Q: What does ML-r2SCAN give for the (111) surface of Na2WO4 [P-1]?
A: The surface energy is 0.32 J/m².

Q: What does ML-r2SCAN+rVV10 give for YPo3Bi2IrO14(131) [Cmmm, no. 65]?
A: The surface energy is 0.79 J/m².

Task: estimate the ML-r2SCAN+rVV10 result for Hf6Sc2TiN9(105) [I4/mmm, no. 139].
Answer: surface energy 2.16 J/m²

Task: estimate the ML-RPBE result for the (041) surface of BaRhSn4 [Cmcm].
Answer: surface energy 0.38 J/m²

Q: What does ML-r2SCAN give for ZrAu4(010) [Pnma, no. 62]?
A: The surface energy is 1.21 J/m².

Q: What does ML-r2SCAN give for MgTi2V(104) [P4/mmm, no. 123]?
A: The surface energy is 1.63 J/m².

Task: estimate the ML-r2SCAN result for Ba5W4O15(0001) [R-3m, no. 166].
Answer: surface energy 0.44 J/m²

Q: What does ML-r2SCAN give for TaNb2Ir2(111) [P4/mmm, no. 123]?
A: The surface energy is 2.58 J/m².

Task: estimate the ML-r2SCAN result for the (114) surface of CoNi2Pt [I-4m2].
Answer: surface energy 2.03 J/m²

Task: estimate the ML-r2SCAN+D4 result for the (021) face of hydrogen chloride (HCl) [Pnma, no. 62].
Answer: surface energy 0.08 J/m²

Q: What does ML-r2SCAN give for the (100) surface of La3Bi3O11 [Pn-3]?
A: The surface energy is 0.65 J/m².

Q: What does ML-r2SCAN+U give for ScCu6Nb7O22(3-2-12) [R-3, no. 148]?
A: The surface energy is 0.97 J/m².

Task: estimate the ML-r2SCAN+rVV10 result for Bi10TeMoS3(10-1) [P21, no. 4].
Answer: surface energy 0.35 J/m²

Q: What does ML-r2SCAN give for Ag2SCl4(100) [P4/mmm, no. 123]?
A: The surface energy is 0.11 J/m².

Task: estimate the ML-r2SCAN result for RaSiF6(110) [F-43m, no. 216].
Answer: surface energy 0.28 J/m²

Task: estimate the ML-r2SCAN+rVV10 result for TiNbIn(20-21) [P63/mmc, no. 194].
Answer: surface energy 2.17 J/m²